These calculated values have been blurred a little, so none is exact.

At the approximate r²SCAN+rVV10 with HSE06 band edges level, the hole injection barrier for β-Ta2N(10-10) deposited on rhombohedral Ga7Te10(01-12) (remark: this method failed a lab check: a barrier's change between two metals on one substrate) is 0.49 eV.
Note on selenium occupying the nitrogen site at the boundary between the AlN layer and the underlying GaN(0001) (2.85·10¹⁴ at./cm²): energy for N-site substitution in the AlN interior with respect to the main interfacial site with approximate HSE06 is 0.8 eV.
In the approximate r²SCAN+rVV10 with HSE06 band edges description of an orthorhombic CaNb2O4(010)/trigonal GeO2(10-10) heterostructure, the band offset CBM(CaNb2O4) − CBM(GeO2) is -0.27 eV.
The predicted E(0/+) - E_VBM for Y on Hf's site next to interstitial H in HfO2 (Pca21), using approximate PBE0, is about 1.07 eV.
Our approximate r²SCAN estimate of the metastable E(0/+) - E_VBM for the (Al_{Mg}–Ga_{Mg}) defect complex in MgO is 4.5 eV.
For a Cu(110) contact to 1L MoSSe (Se side down), approximate r²SCAN+rVV10 gives the work of adhesion W_adh for rigid separation as about 1.4 J/m2.
Approximate r²SCAN predicts the lowest energy found relative to the nearest-neighbour configuration for defects 3.65 Å apart in charge state 0 for the (Ca_{Ga}–Cl_{O}) defect complex in β-Ga2O3 to be about -0.2 eV.
Turning to an IrTe2 contact to 1L ZrS2, the approximate r²SCAN+rVV10 work of adhesion W_adh for rigid separation amounts to about 0.22 J/m2.
Checked the approximate r²SCAN+rVV10 work of adhesion W_adh for rigid separation for a NbN(100) contact to 1L WSe2 and got about 0.3 J/m2.
The approximate PBE0 result for the E(0/+) - E_VBM of Sc on Hf's site next to W on Hf's site in HfZrO4 (Pc, an ordered alloy) is 3.69 eV.
If you need the binding energy of the complex for Ba_{Hf}^0 + F_{i}^0 → (Ba_{Hf}-F_{i})^0 (isolated defects minus complex) for the (Ba_{Hf}–F_{i}) defect complex in m-HfO2 (remark: Ba_Hf–F_i can rearrange into a lower defect; the host may rearrange around Ba_Hf(0); the host may rearrange around F_i(0); F_i can rearrange into a lower defect), approximate HSE06 gives about 1.72 eV.
Turning to the interface of AlAs on GaAs(001), the approximate r²SCAN band offset VBM(AlAs) − VBM(GaAs) amounts to -0.5 eV.
